Estimates, from a fitted model

ML-estimated Debye temperature [kelvins]
Eu₂Hf₂S₇ is 268
V2Rh is 402
CaPd2Sb2 is 204
Ni₀.₈₁Ba₀.₁₉O is 382
PtSb₁.₄₂Sn₀.₅₈ (Pnnm) is 244
Co₀.₈Ga₂.₂Mn is 379
CoIn is 303
PrTa2Ge0.4Ga3.6 is 326
AgNdGe is 294
SrP3Cl is 292
F is 157
Sr₂CuTe₀.₃₃W₀.₆₇O₆ is 380
Cd₂Ge is 231
Mg₉Cu₄La₁₁ is 200
Pd₅Al₂In is 296
LaGe3 is 288
Tb₀.₃La₀.₇RhIn₅ is 241
VAs₄SbPb₄O₁₄ is 238
NbSbNLu is 278
MgDy₄Ge is 231
Ni₅Mo₃ (Amm2) is 452
Ga₂Ta₃O is 311
Na₂CoSe₄Te₂O₁₀ is 259
BaY2Rh2 is 190